Surrogate-model predictions for possibly hypothetical materials:

Y2PoO2 in I4/mmm / ML-HSE / estimated E$_g$ 1.3 eV
K impurity in Pd at T = 500 K / ML-r²SCAN / grain boundary segregation free energy -1.0 eV
Mn in Im-3m, dilute Zn solute / ML-r²SCAN / heat of solution with respect to the pure elemental solute -0.2 eV
FeLu$_3$O$_6$ in Cmc2$_1$ / ML-r2SCANh (remark: without LO-TO splitting) / highest Γ-point phonon frequency 686 cm⁻¹